tetragonal HfAgGe2 (hafnium silver germanide) (P4/mmm) by ML-r²SCAN -> tensile modulus 100 GPa
laurionite-type Sr(OH)I by ML-r²SCAN -> phonon contribution to the static permittivity 4.3
monoclinic SrMg2Al2N4 (strontium magnesium aluminum nitride) (Cm) by ML-r²SCAN -> vibrational Helmholtz free energy at 50 K 78 meV atom⁻¹
La13In2 (P-1) by ML-r²SCAN -> real permittivity ε′ at 633 nm -13
tetragonal LiCuIn2S4 (lithium copper indium sulfide) (I-4) by ML-r2SCAN+rVV10 -> vibrational Helmholtz free energy at 200 K 18 meV atom⁻¹
triclinic BaW2PoO9 (P1) by ML-r²SCAN -> piezoelectric voltage constant g33 maximized over crystal orientation 94 mV m/N
hexagonal ZnO (11-20) with an ε-GaSe (0001) overlayer by ML-r2SCAN+rVV10 -> dipole potential step across the interface -0.4 eV
triclinic Sn3Ge5S12 (P1) by ML-r²SCAN -> dE_g/dP -93 meV/GPa
tetragonal Hf-Mg-Al compound HfMg2Al (P4/mmm) by ML-r²SCAN -> calculated density 5.4 g/cm³
monoclinic AgCa2InS4 (silver calcium indium sulfide) (Cm) by ML-r²SCAN -> width of the largest phonon bandgap 7 1/cm
tetragonal Y-In-Pd-Sn compound Y2InPd4Sn3 (P-4m2) by ML-r²SCAN -> unscreened Drude plasma energy 5.0 eV
Au3NbSe4 (P-43m), neutral Nb vacancy, Nb-rich by ML-r²SCAN -> formation energy before geometry optimization 6 eV
orthorhombic Ti-Pt-Mn compound Ti2Pt2Mn (Cmcm) by ML-r²SCAN -> formation energy E_f calculated with spin–orbit coupling (SOC) -0.8 eV/atom
triclinic KCu4Ta3O12 (potassium copper tantalum oxide) (P-1) by ML-r2SCAN+U -> ferromagnetic stabilization energy relative to the lowest competing magnetic order -11 meV per magnetic atom
Ti2Pd6AuSb (C2/m) by ML-r²SCAN -> 450 nm reflectance 57 %
Sr2SeI2 (Pmn21) by ML-r2SCAN+rVV10 -> electron effective mass along c 0.7 m0